Machine-learning estimates for real and hypothetical materials (not calculations):

Calculations on cubic Cr₅CuSe₈ (F4̄3m) with ML-r²SCAN yield a bulk modulus B_0 of 76 GPa.
With ML-r2SCAN+U, we obtain for cubic WCdBa₂O₆ (Fm3̄m) a bulk modulus B_0 of 136 GPa.
Calculations on hexagonal WRh₉Co₂₁Ga₂₈Sr₁₄ (P6₃mc) with ML-r²SCAN yield a bulk modulus B_0 of 82 GPa.
Calculations on triclinic As₁₀C₃O₈ (P1̄) with ML-r²SCAN yield a bulk modulus B_0 of 10.0 GPa.
With ML-DFT-LDA, we obtain for monoclinic YAsO₄ (C2/c) a bulk modulus B_0 of 148 GPa.
With ML-r2SCAN+rVV10, we obtain for cubic Bi₁₂Rh₄La (Im3̄) a bulk modulus B_0 of 87 GPa.
Calculations on tetragonal ordered Ra₂Si₀.₅Sn₀.₅ (I4/mmm) with ML-r2SCAN+D4 yield a bulk modulus B_0 of 19.3 GPa.
With ML-r²SCAN, we obtain for tetragonal ZnCu₂Ba₂O₂S₂ (I4/mmm) a bulk modulus B_0 of 82 GPa.
Calculations on tetragonal Si₂BPd₆S₃ (P4̄m2) with ML-r²SCAN yield a bulk modulus B_0 of 128 GPa.
Calculations on monoclinic PdMn₂TiO₈ (P2/c) with ML-r²SCAN yield a bulk modulus B_0 of 223 GPa.
With ML-r2SCAN+U, we obtain for tetragonal CoBa₂Si₂O₇ a bulk modulus B_0 of 92 GPa.
Calculations on monoclinic NiHgSi₂O₆ (C2/c) with ML-r2SCAN+U+rVV10 yield a bulk modulus B_0 of 125 GPa.
Calculations on orthorhombic RhPdAgO₄ (Imma) with ML-r²SCAN yield a bulk modulus B_0 of 161 GPa.
With ML-r²SCAN, we obtain for monoclinic VSc₂N₃ (C2/m) a bulk modulus B_0 of 232 GPa.
Calculations on monoclinic TaGaCoS₅ (C2/m) with ML-r2SCAN+rVV10 yield a bulk modulus B_0 of 41.3 GPa.
With ML-GGA-PBEsol, we obtain for Rb2MgHg2Te4 (P1) a bulk modulus B_0 of 16.9 GPa.